Machine-learning estimates for possibly hypothetical materials (not calculations):

ML-r2SCAN+rVV10 run on bilayer of YS₂ (remark: this method failed a lab check) finished: work of adhesion = 0.364 J/m²
ML-r2SCAN+rVV10 with HSE06 band edges run on film of Al₃Sc(111) on Li-terminated LiAlO₂(101) finished: barrier height Φ_Bn = 2.02 eV